AlScBa₂Se₅ (Pm); ML-r2SCAN shifted to the HSE06 gap; long-wavelength Δn 0.054
MnKCsO₂ (P3m1); ML-r2SCAN+U shifted to the HSE06 gap; long-wavelength Δn 0.036
Cr₅HfSr₂O₁₆ (Pbcn); ML-r2SCAN shifted to the HSE06 gap; long-wavelength Δn 0.053
IrPdAcO₆ (P-31c); ML-r2SCAN shifted to the HSE06 gap; long-wavelength Δn 0.37